Output of a DFT surrogate for real and hypothetical materials (not first-principles results):

Calculations on monoclinic Ca3La2Pt4 in P2_1/c with ML-r2SCAN meta-GGA yield a Young's modulus of 67 GPa. Calculations on orthorhombic Y2PdGe in Amm2 with ML-r2SCAN meta-GGA yield a Young's modulus of 105 GPa. Calculations on Hf2NiAs2 in P63/mmc with ML-r2SCAN meta-GGA yield a Young's modulus of 186 GPa. With ML-r2SCAN+rVV10, we obtain for Ba8Ti3Al in R-3m a Young's modulus of 18.6 GPa. Calculations on monoclinic Sc6SeP5 in C2/m with ML-r2SCAN meta-GGA yield a Young's modulus of 176 GPa. Calculations on rhombohedral La2PSe in R-3m with ML-r2SCAN meta-GGA yield a Young's modulus of 107 GPa. With ML-r2SCAN meta-GGA, we obtain for Ba2Au3Cd5 in Ibam a Young's modulus of 33.7 GPa. Calculations on Ba2HfTaO6 in P-1 with ML-r2SCAN meta-GGA yield a Young's modulus of 223 GPa. Calculations on orthorhombic Hf7Ag3 in Immm with ML-r2SCAN meta-GGA yield a Young's modulus of 127 GPa. With ML-r2SCAN+rVV10, we obtain for monoclinic TlNb3O8 in P2_1/m a Young's modulus of 68 GPa. Calculations on hexagonal Er5FeAl3 in P6_3/mcm with ML-r2SCAN meta-GGA yield a Young's modulus of 86 GPa. Calculations on trigonal Ni2Be3Si in P3m1 with ML-r2SCAN meta-GGA yield a Young's modulus of 243 GPa.